the ML MoTe2/a-Nb0.7Al0.3O2.2 interface was studied in ML-r²SCAN with hybrid band edges (remark: a learned potential made the glass; this method failed a lab check), where its conduction band offset (Nb0.7Al0.3O2.2 minus MoTe2) equals 0.05 eV.

Within ML-r²SCAN+rVV10, amorphous Sb29Ga21Te50 (remark: a learned potential made the glass) is found to have a formation energy of -0.12 eV atom⁻¹.

Within ML-r²SCAN and r²SCAN+rVV10, Ag1 Cd3 Cu1 Mg3 Sb10 in I-4c2, #120 is found to have a static relative permittivity of 16.2.

Within ML-r²SCAN with hybrid band edges, amorphous Ta0.9Sr0.1O2.35 on monolayer MoTe2 (remark: a learned potential made the glass; this method failed a lab check) is found to have a conduction band offset (Ta0.9Sr0.1O2.35 minus MoTe2) of 0.71 eV.

Ca1 Fe1 N4 in P-1, #2 was studied in ML-r²SCAN (remark: without LO-TO splitting), where its highest optical phonon frequency at Γ equals 1685 1/cm.

Within ML-RPBE, the (201) surface of Ca2ZnIn22SnO33 in C2/m is found to have a RPBE ΔE_ads(*H) of -0.34 eV.

Within ML-PBEsol+U, Ba2 F12 Fe1 Y2 in P-1, #2 is found to have a static relative permittivity of 11.2.

B2 C5 Mg2 P2 in P3, #143 was studied in ML-r²SCAN, where its high-frequency dielectric constant ε∞ (r2SCAN) equals 7.23.

O7 Rb2 Si3 in R-3m, #166 was studied in ML-r²SCAN, where its enthalpy of formation equals -2.68 eV atom⁻¹.

the C2 Hf3 O1(10-13) surface in P-3m1, #164 was studied in ML-r²SCAN+rVV10, where its surface energy γ equals 2.31 J/m2.

Bi1 Rb1 Sn1 in Pnma, #62 was studied in ML-r²SCAN, where its electron effective mass equals 0.50 mₑ.

Sb2SiS6 in C2/c was studied in ML-r²SCAN, where its high-frequency dielectric constant ε∞ (r2SCAN) equals 6.82.

the C8H8Br2F2(211) surface in I2_12_12_1, #24 (from the bulk band edges) was studied in ML-r²SCAN, where its ionization potential equals 6.59 eV.

ordered CdSe0.75S0.25 in Pmn2_1, #31 was studied in ML-r²SCAN+rVV10, where its estimated energy gap equals 1.21 eV.

Au1 La1 O3 in Pbcm, #57 was studied in ML-GW (G0W0@r²SCAN), where its estimated energy gap equals 3.77 eV.

Co3 Rb2 S4 in P6_3/mmc, #194 was studied in ML-r²SCAN, where its effective mass of a hole (m*h) equals 4.7 mₑ.

amorphous 83.4SiO2–7Al2O3–9.6MgO (mol%) was studied in an ML model of a learned potential, where its mass density equals 2.28 g/cm3.

Within ML-r²SCAN, a dilute In solute in Hf in P63/mmc is found to have a solution energy referenced to the solute's elemental chemical potential of -0.57 eV.

Ga4 Li1 S8 Y3 in P321, #150 was studied in ML-r²SCAN, where its enthalpy of formation equals -1.49 eV atom⁻¹.

Lu1 Na1 Se2 in R-3m, #166 was studied in ML-HSE, where its electronic dielectric constant equals 5.35.

K2 O7 Se2 in C2, #5 was studied in ML-HSE, where its electronic dielectric constant equals 2.37.

Within ML-r²SCAN, an isolated Cr solute atom in fcc Al is found to have a solution energy referenced to the solute's elemental chemical potential of -0.38 eV.

Within ML-r²SCAN+rVV10 with HSE06 band edges, the point defect La_{K} in C2 Cl10 K1 La5 in P2_1/c, #14 (in the growth that favours it most) (remark: further charges may be stable) is found to have a midgap formation energy of 0.58 eV.

Br1 K1 O3 U1 in P2_1/m, #11 was studied in ML-r²SCAN, where its static relative permittivity equals 9.9.